Estimates for ideal, clean interfaces

crystal & functional & remark & result \\
\hline
HgI2(001) [P4_2/nmc] on a MnF2(100) [P4_2/mnm] substrate & estimated r²SCAN+rVV10 & - & work of interfacial separation 0.2 J/m^2 \\
TmTl(100) [Pm-3m] on a KZnF3(100) [Pm-3m] substrate & estimated r²SCAN+rVV10 & this method failed a lab check: work of separation & work of interfacial separation 3.14 J/m^2 \\
CoPt(001) [P4/mmm] on a Ru2B3(10-11) [P6_3/mmc] substrate & estimated r²SCAN+rVV10 & - & work of interfacial separation 4.78 J/m^2 \\
Pnma Ru2Si(100) on Cmcm CaAg(001) & estimated r²SCAN+rVV10 & - & work of interfacial separation 2.77 J/m^2 \\
I4/m Ti4O5(100) on Im-3m Ta(100) & estimated r²SCAN+rVV10 & - & work of interfacial separation 3.06 J/m^2 \\
YGe3(010) [Cmcm] on an YAg(100) [Pm-3m] substrate & estimated r²SCAN+rVV10 & - & work of interfacial separation 2.92 J/m^2 \\
InPO4(011) [Cmcm] on a ZnGeN2(010) [Pna2_1] substrate & estimated r²SCAN+rVV10 & - & work of interfacial separation 1.32 J/m^2 \\
Nb-terminated NbB2(0001) (aluminium diboride type)–K(110) interface & estimated r²SCAN+rVV10 & this method has passed no lab check, and failed one on pairs that react & work of separation (WoS) 0.77 J/m^2 \\